Formula	Space group	Case	Method	Result
Cs2Ba2TeSe	P-1	at 300 kelvin	ML-r2SCAN	median vg of heat-carrying phonons 1.25 km s⁻¹
lanthanum tin germanide La10Sn3Ge3	P-62m	-	ML-r2SCAN	interband part of Im ε(ω) at a photon energy of 1 eV 23.0
Ca-Eu-Zn compound CaEu2Zn	P4/mmm	-	ML-r2SCAN+rVV10	modulus of elasticity 37.7 GPa
KHSO4 (potassium acid sulfate)	P63	-	ML-r2SCAN	polaron binding energy for electrons 188 meV
YCa(SO4)(OH)3	Pnma	-	ML-r2SCAN+U shifted to the HSE06 gap	real part of the refractive index for E ∥ c at 589 nm 1.65
gold indium telluride AuInTe2	I-42m	-	ML-r2SCAN+rVV10	vibrational zero-point energy 18.4 meV per atom
scandium zirconium oxide Sc3ZrO	Pm-3m	-	ML-PBEsol	modulus of elasticity 108 GPa
Ba2Mg4Sc2Co2Pt3	I-4m2	-	ML-r2SCAN	universal anisotropy index A^U 0.42
Mg-In-Sn compound Mg2In2Sn	C2/c	-	ML-r2SCAN	volume-normalised absorption cross-section of a small spherical particle in water over 400–700 nm 6.81 μm²/μm³
BaTe3 (barium tritelluride)	P-421m	-	ML-r2SCAN+rVV10	Debye temperature from the mean phonon frequency 162 K
CsBSe3	P42/mnm	-	ML-r2SCAN+rVV10	energy separation ΔE to the next valence band 0.077 eV
lanthanum zinc aluminum germanide La3ZnAl3Ge2	P-62m	-	ML-r2SCAN	largest principal value of ωp 2.39 eV